Compound & Theory & Remark & Ideal work of separation (W$_{sep}$) [J/m^2] \\
\hline
Fm-3m Ba2MgWO6(100) on Fm-3m LiCl(100) & ML-r²SCAN+rVV10 & this method failed a lab check & 0.97 \\
rutile RuO$_{2}$(110)/orthorhombic AlInN$_{2}$(110) [wurtzite (10-10)] stack & ML-r²SCAN+rVV10 & this method failed a lab check & 1.73 \\